# Values estimated by a neural network for possibly hypothetical materials (not simulated directly)

Task: estimate the ML-r2SCAN, quasi-harmonic to first order result for Hf2Ir5Ag2Al in P4/mbm, tetragonal.
Answer: r²SCAN orientation-averaged coefficient of linear thermal expansion at room temperature 8.4 ppm/°C